Estimated by a model fitted to DFT

compound  symmetry  system  functional  remark  result
silicon-I  -  Na interstitial complexed with a Bi substitutional  ML-HSE  shallow levels aren't counted  trap level E<sub>t</sub> − E<sub>v</sub> (+/0) 0.95 eV
monoclinic hafnium oxide  -  substitutional Y on the Hf site complexed with substitutional Ag on the Hf site  ML-HSE  -  binding energy (Fermi energy at the conduction band edge, isolated defects minus complex) -0.48 eV
h-boron nitride  No. 194  Ni interstitial complexed with substitutional Ge on the B site  ML-HSE  -  binding energy (Ge<sub>B</sub><sup>0</sup> + Ni<sub>i</sub><sup>0</sup> → (Ge<sub>B</sub>–Ni<sub>i</sub>)<sup>0</sup>, isolated defects minus complex) 1.39 eV
C  Fd-3m  interstitial Cl next to interstitial H  surrogate HSE  -  binding energy (Fermi energy at mid-gap, isolated defects minus complex) 2.73 eV
sapphire (alumina)  -  substitutional Sn on the Al site complexed with substitutional In on the Al site  ML-estimated HSE  -  binding energy (In<sub>Al</sub><sup>2-</sup> + Sn<sub>Al</sub><sup>-</sup> → (In<sub>Al</sub>–Sn<sub>Al</sub>)<sup>3-</sup>, isolated defects minus complex) 0.1 eV
InGaZnO4  P2/m  Al on Ga's site next to Y on Ga's site, an ordered alloy  ML-HSE  shallow levels aren't counted  trap level E<sub>t</sub> − E<sub>v</sub> (+/0) 0.11 eV
monoclinic zirconia  -  substitutional N on the O site complexed with substitutional Ba on the Zr site  ML-HSE  -  binding energy (neutral pair from neutral constituents, isolated defects minus complex) 2.57 eV
tetragonal tin monoxide  -  migration of the S<sub>O</sub>–V<sub>O</sub> pair, neutral charge state  ML-estimated HSE  -  migration barrier 2.12 eV
HfZrO4  Pc  Al on Zr's site next to Ca on Hf's site, an ordered alloy  estimated HSE  -  binding energy (Al<sub>Zr</sub><sup>-</sup> + Ca<sub>Hf</sub><sup>2-</sup> → (Al<sub>Zr</sub>–Ca<sub>Hf</sub>)<sup>3-</sup>, isolated defects minus complex) -0.08 eV
3C-silicon carbide  No. 216  Li interstitial complexed with substitutional Ba on the Si site  estimated HSE  shallow levels aren't counted  trap level E<sub>t</sub> − E<sub>v</sub> (0/-) 1.14 eV
garnet YAG  -  Bi<sub>i</sub> migration, 5+ charge state  ML-predicted r²SCAN  -  migration barrier 1.96 eV
alpha-quartz silica  -  Cr interstitial complexed with substitutional N on the O site  ML-HSE  -  binding energy (N<sub>O</sub><sup>-</sup> + Cr<sub>i</sub><sup>0</sup> → (N<sub>O</sub>–Cr<sub>i</sub>)<sup>-</sup>, isolated defects minus complex) 0.6 eV